Predictions of a model fitted to DFT (not calculations)

When amorphous SiO₂/HfO₂ with a mixed-oxide dipole layer (50% La, 50% Tb) is calculated with ML-r²SCAN (remark: a learned potential made the glass; this method failed a lab check; the HfO2 is largely crystalline), the threshold shift is -0.539 V.